A fitted model's guesses (not first-principles results):

TaTe4(100)/Cu(111) junction, lattice match 2 by ML-r2SCAN+rVV10 (remark: this method failed a lab check) => work of separation per unit area 1.22 J m⁻²
MgO2H2(0001)/Si(111) junction by ML-r2SCAN+rVV10 (remark: this method failed a lab check) => work of separation per unit area 0.30 J m⁻²
Cu(100)/Ag2O3(010) junction by ML-r2SCAN+rVV10 (remark: this method failed a lab check) => work of separation per unit area 4.79 J m⁻²
Ti3InN(100)/FeAs2(010) junction by ML-r2SCAN+rVV10 (remark: this method failed a lab check) => work of separation per unit area 2.69 J m⁻²
V3B2(100)/CuInS2(103) junction by ML-r2SCAN+rVV10 (remark: this method failed a lab check) => work of separation per unit area 3.41 J m⁻²
I41/amd Sn(100) on Pnnm Zr2Se(100) by ML-r2SCAN+rVV10 (remark: this method failed a lab check) => work of separation per unit area 1.74 J m⁻²
Im-3m W(110) on Fm-3m LiH(100) by ML-r2SCAN+rVV10 (remark: this method failed a lab check) => work of separation per unit area 1.52 J m⁻²
Zr3GeO8(101)/Cu2SiS3(010) junction by ML-r2SCAN+rVV10 (remark: this method failed a lab check) => work of separation per unit area 1.52 J m⁻²
Pnma TiSi(110) on P63/mmc BN(0001) by ML-r2SCAN+rVV10 (remark: this method failed a lab check) => work of separation per unit area 0.38 J m⁻²
BaMg2P2(0001)/CdBr2(0001) [4H polytype] junction by ML-r2SCAN+rVV10 (remark: this method failed a lab check) => work of separation per unit area 0.27 J m⁻²
CaZrO3(001)/MnF2(100) junction by ML-r2SCAN+rVV10 (remark: this method failed a lab check) => work of separation per unit area 1.61 J m⁻²
BAs(110)/CaS(100) junction by ML-r2SCAN+rVV10 (remark: this method failed a lab check) => work of separation per unit area 0.30 J m⁻²
SrMg(100)/WP2(111) junction by ML-r2SCAN+rVV10 (remark: this method failed a lab check) => work of separation per unit area 2.41 J m⁻²
LaCuO3(01-12)/SrZnF4(001) junction by ML-r2SCAN+rVV10 (remark: this method failed a lab check) => work of separation per unit area 1.56 J m⁻²
RbTbS2(0001)/GdScO3(110) junction by ML-r2SCAN+rVV10 (remark: this method failed a lab check) => work of separation per unit area 0.48 J m⁻²
Bi2Al4O9(100)/monoclinic Ga2O3(100) junction by ML-r2SCAN+rVV10 (remark: this method failed a lab check) => work of separation per unit area 0.25 J m⁻²
K2PtCl4(001)/InTaO4(110) junction, lattice match 2 by ML-r2SCAN+rVV10 (remark: this method failed a lab check) => work of separation per unit area 0.31 J m⁻²
rhombohedral InSe(0001)/TlBiTe2(0001) junction by ML-r2SCAN+rVV10 (remark: this method failed a lab check) => work of separation per unit area 0.23 J m⁻²
Fm-3m VN(100) on Cmcm SnSe(010) by ML-r2SCAN+rVV10 (remark: this method failed a lab check) => work of separation per unit area 0.64 J m⁻²
ErSb(100)/Ti2Se(100) junction by ML-r2SCAN+rVV10 (remark: this method failed a lab check) => work of separation per unit area 1.60 J m⁻²
CaGa4O7(110)/Zn3Mo2O9(001) junction by ML-r2SCAN+rVV10 (remark: this method failed a lab check) => work of separation per unit area 1.39 J m⁻²
AuI(001)/orthorhombic perovskite BaTiO3(010) junction by ML-r2SCAN+rVV10 (remark: this method failed a lab check) => work of separation per unit area 0.28 J m⁻²
P63/mmc Hf(0001) on P63mc CdSe(0001)B, fit 2 by ML-r2SCAN+rVV10 (remark: this method failed a lab check) => work of separation per unit area 2.54 J m⁻²
K(100)/Sr4P2O(001) junction, lattice match 2 by ML-r2SCAN+rVV10 (remark: this method failed a lab check) => work of separation per unit area 0.32 J m⁻²
MoP(10-11)/Cu2S(102) junction by ML-r2SCAN+rVV10 (remark: this method failed a lab check) => work of separation per unit area 2.09 J m⁻²
PtGe2(110)/Cu(111) junction, lattice match 2 by ML-r2SCAN+rVV10 (remark: this method failed a lab check) => work of separation per unit area 2.20 J m⁻²
cubic GaN(110)/HfO2(010) (Pbca) junction by ML-r2SCAN+rVV10 (remark: this method failed a lab check) => work of separation per unit area 2.75 J m⁻²
Ir3Si4(100)/Bi2Sn2O7(110) junction by ML-r2SCAN+rVV10 (remark: this method failed a lab check) => work of separation per unit area 2.08 J m⁻²
PrCuS2(001)/ZnSe2(100) junction, lattice match 2 by ML-r2SCAN+rVV10 (remark: this method failed a lab check) => work of separation per unit area 0.67 J m⁻²
AgInSe2(110)/rhombohedral Al2O3(0001) junction by ML-r2SCAN+rVV10 (remark: this method failed a lab check) => work of separation per unit area 0.76 J m⁻²
FePt(001)/Nb5B6(010) junction by ML-r2SCAN+rVV10 (remark: this method failed a lab check) => work of separation per unit area 5.06 J m⁻²
HfGe2(001)/InTaO4(010) junction by ML-r2SCAN+rVV10 (remark: this method failed a lab check) => work of separation per unit area 1.42 J m⁻²